Estimated by a model fitted to DFT

estimated r²SCAN+rVV10 predicts that a cubic Ir(100)/monoclinic AlNbO4(20-1) junction (remark: this method failed a lab check: work of separation) has a work of interfacial separation of 1.01 J/m².
estimated r²SCAN+rVV10 gives P-3m1 Ba3MgNb2O9(0001) on P63/mmc Al5C3N(0001) a work of interfacial separation of 1.21 J/m².
estimated r²SCAN+rVV10 gives a cubic CaSe(100)/tetragonal BaHI(001) junction a work of interfacial separation of 0.19 J/m².
estimated r²SCAN+rVV10 gives F-43m NiMnSb(100) on I4/mmm SnF4(001) (remark: this method failed a lab check: work of separation) a work of interfacial separation of 1.52 J/m².
estimated r²SCAN+rVV10 gives an orthorhombic Cr3C2(001)/orthorhombic Ru4Si3(001) junction a work of interfacial separation of 4.96 J/m².
estimated r²SCAN+rVV10 predicts that P63/mmc Mo2GaC(0001) on P-3m1 CaI2(0001) (remark: this method failed a lab check: work of separation) has a work of interfacial separation of 0.35 J/m².
estimated r²SCAN+rVV10 predicts that a hexagonal Er(0001)/cubic LaPd3(100) junction has a work of interfacial separation of 3.98 J/m².
estimated r²SCAN+rVV10 gives P63/mmc Ta2GaC(0001) on Fm-3m Li3Sb(111) (remark: this method failed a lab check: work of separation) a work of interfacial separation of 1.73 J/m².
estimated r²SCAN+rVV10 predicts that a tetragonal CuAl2(110)/rhombohedral RbHoSe2(0001) junction (remark: this method failed a lab check: work of separation) has a work of interfacial separation of 0.28 J/m².
estimated r²SCAN+rVV10 predicts that a hexagonal Re(10-11)/cubic BaTe(100) junction (remark: this method failed a lab check: work of separation) has a work of interfacial separation of 1.41 J/m².
estimated r²SCAN+rVV10 predicts that P42/mnm MoO2(101) on Pm-3m Cu3Au(110) has a work of interfacial separation of 1.86 J/m².
estimated r²SCAN+rVV10 gives P4/mmm MnPt(001) on Fd-3m LaPt2(111) a work of interfacial separation of 3.01 J/m².
estimated r²SCAN+rVV10 predicts that C-terminated Ti3AlC(001) (antiperovskite type) with a Cu(001) overlayer (remark: this method has passed no lab check, and failed one on pairs that react) has a work of separation (WoS) of 2.87 J/m².
estimated r²SCAN+rVV10 predicts that a tetragonal YSi2(001)/orthorhombic PdGe(011) junction has a work of interfacial separation of 1.83 J/m².
estimated r²SCAN+rVV10 gives P63/mcm Y5Si3(0001) on Fm-3m Pt(111) a work of interfacial separation of 3.95 J/m².
estimated r²SCAN+rVV10 predicts that a rhombohedral HgIn(01-12)/cubic Al(111) junction has a work of interfacial separation of 1.3 J/m².
estimated r²SCAN+rVV10 predicts that an orthorhombic TlI(001)/monoclinic ZnWO4(110) junction has a work of interfacial separation of 0.51 J/m².
estimated r²SCAN+rVV10 gives P63mc GaN(10-10) on R-3m AgScO2(11-20) a work of interfacial separation of 2.02 J/m².
estimated r²SCAN+rVV10 predicts that a cubic Pd(110)/tetragonal TiSb2(112) junction has a work of interfacial separation of 3.45 J/m².
estimated r²SCAN+rVV10 predicts that a monoclinic MgGeO3(110)/TiO2(110) [P4_2/mnm] junction has a work of interfacial separation of 1.08 J/m².
estimated r²SCAN+rVV10 gives P6/mmm VB2(10-11) on Fm-3m Rh2P(100) a work of interfacial separation of 4.44 J/m².
estimated r²SCAN+rVV10 predicts that a tetragonal MnIr(110)/tetragonal Y2BiO2(101) junction has a work of interfacial separation of 1.99 J/m².
estimated r²SCAN+rVV10 predicts that a cubic K(100)/orthorhombic HfSi(210) junction has a work of interfacial separation of 0.73 J/m².
estimated r²SCAN+rVV10 predicts that a cubic RuAl(110)/cubic GeTe(110) junction (remark: this method failed a lab check: work of separation) has a work of interfacial separation of 2.81 J/m².